# Approximate values from a learned model for known or invented materials

With ML-DFT-HSE06, we obtain for neutral V_O in Pb₂Mn₃O₈ (space group C2/m) (O-rich) a defect formation enthalpy ΔHf of 2.46 eV.

Calculations on Lu₃Cu₃Sb₄ (space group I4̄3d) with ML-DFT-r2SCAN yield a Tr(κL)/3 of the isotopically pure material at 300 K (BTE, r2SCAN functional) of 1.77 W/(m K).

With ML-DFT-r2SCAN, we obtain for H dissolved in Cu at 800 K a grain-boundary segregation free energy ΔG_seg of -0.20 eV.

With ML-DFT-r2SCAN, we obtain for Be₄Nb₂ZnO₁₀ (space group P1̄) a predicted band gap Eg of 3.64 eV.

With ML-HSE06 on a learned potential's paths, we obtain for Ba vacancy migration in Ba₄Y₃Sc₉O₂₂ (space group C2/c) (ion charge: 2, path: the easiest) a diffusion barrier of 1.72 eV.

Calculations on a film of tetragonal NbP(001) on orthorhombic BaPd(010) with ML-r2SCAN+rVV10 (remark: this method failed a lab check) yield a work of separation per unit area of 1.79 J m⁻².

Calculations on CsLi₃Nb₂I₈F₄ (space group I4/mmm) with ML-DFT-HSE06 yield a predicted band gap Eg of 1.81 eV.

With ML-DFT-r2SCAN, we obtain for Sm₃Y₆Hf₆Ag₆Ge (space group P4mm) an elastic shear modulus of 36.9 GPa.

With ML-r2SCAN with HSE06 band edges, we obtain for Ge_As in GaGe₄As (space group P3m1) (remark: further charges may be stable) a trap level Et − Ev (1-/0) of 0.02 eV.

Calculations on vanadium substituting for Mg in Mg₆GeO₈ (space group Fm3̄m) (in the growth that favours it most) with ML-r2SCAN with HSE06 band edges (remark: further charges may be stable) yield a defect formation energy E^f for a mid-gap Fermi level of 0.50 eV.

With ML-DFT-r2SCAN, we obtain for Sr₄IBrN₂ (space group R3̄m) (remark: without LO-TO splitting) a highest phonon wavenumber at q = 0 (without LO–TO splitting) of 400 cm-1.

With ML-DFT-r2SCAN, we obtain for Pb3Sn on amorphous HfSiO4 (remark: a learned potential made the glass; this method failed a lab check) a metal gate effective work function of 4.28 eV.

Calculations on Cd₃O₂Br₂ (space group P2₁/c) with ML-DFT-HSE06 yield an ε∞ of 4.30.

With ML-r2SCAN, quasi-harmonic to first order, we obtain for Sc5BiTe3Se (space group Pbcm) a mean linear thermal expansion coefficient at 300 K from r2SCAN of 13.8 10⁻⁶/K.

With ML-r2SCAN with HSE06's shift, we obtain for non-crystalline 63.9TiO₂-19.7Ta₂O₅-16.3Bi₂O₃ (mol%) (remark: a learned potential made the glass; this method failed a lab check) a predicted Tauc-plot optical bandgap of 3.93 eV.

With ML-r2SCAN with HSE06 band edges, we obtain for V_P in Mg₃As₂P₁₆ (space group P4̄) (remark: further charges may be stable) a trap level Et − Ev (0/1+) of 0.78 eV.

Calculations on AgRhIrHg (space group F4̄3m) with ML-DFT-r2SCAN yield a ΔHf of 0.26 eV per atom.

With ML-r2SCAN with HSE06 band edges, we obtain for the diamond(110)/Sc₃In interface (remark: this method failed a lab check) a Schottky barrier Φn of 4.31 eV.

Calculations on fcc Cu(111)/orthorhombic CaH₂(100) with ML-r2SCAN+rVV10 with HSE06 band edges (remark: this method failed a lab check) yield a Schottky barrier Φn of 1.33 eV.

Calculations on Ga₃AsSe₃ (space group R3m) with ML-DFT-r2SCAN yield an electronic part of the relative permittivity at the r²SCAN level of 8.3.

With ML-r2SCAN, quasi-harmonic to first order, we obtain for WRe8C (space group Pmn21) a mean linear thermal expansion coefficient at 300 K from r2SCAN of 5.2 10⁻⁶/K.

Calculations on Ti₃B (space group P2₁/m) with ML-DFT-r2SCAN yield a predicted band gap Eg of 0.00 eV.

Calculations on the (20-1) surface of Ba2Cd(ScO3)2 (space group C2/m) (from the bulk band edges) with ML-DFT-HSE06 yield an E_vac − E_VBM of 5.44 eV.

Calculations on the AlGaN₂(101̄0)/Gd₃Si₅ interface with ML-DFT-r2SCAN yield an interfacial energy per unit area (γ_int) of 0.59 J m⁻².

With ML-r2SCAN+rVV10, we obtain for neutral V_Te in LiBaYTe₃ (space group Cmcm) (Te-rich) a defect formation enthalpy ΔHf of 3.93 eV.

Calculations on a (011̄2)-oriented Al₃O₃N surface (space group R3̄m) with ML-DFT-r2SCAN yield an E_vac − E_VBM of 5.72 eV.

Calculations on Ca₂Nb₂TeO₁₀ (space group Pbca) with ML-DFT-HSE06 yield an ε∞ of 3.66.

With ML-DFT-r2SCAN, we obtain for Pm as a dilute alloying solute in Cr (chromium) (space group Im3̄m) a dissolution energy from the elemental solute of 3.92 eV.

Calculations on Ca₄SbSe₃ (space group Immm) with ML-r2SCAN+rVV10 yield an elastic shear modulus of 28.7 GPa.

With ML-DFT-r2SCAN, we obtain for a (201)-oriented CdSb₂ surface (space group P4₁2₁2) a surface energy of 0.39 J m⁻².

With ML-r2SCAN with HSE06 band edges, we obtain for the InGaAs₂(001)/ScGe interface (remark: this method failed a lab check) a Schottky barrier Φn of -0.28 eV.

With ML-DFT-r2SCAN, we obtain for CuP2O6 (space group Fmm2) a predicted band gap Eg of 1.68 eV.